Machine-learning estimates, not calculations

| formula | space group | system | functional | equilibrium binding energy at mid-gap [eV] |
|---|---|---|---|---|
| monoclinic HfO2 | P21/c | As on Hf's site next to Be on Hf's site | ML-estimated HSE06 | 0.97 |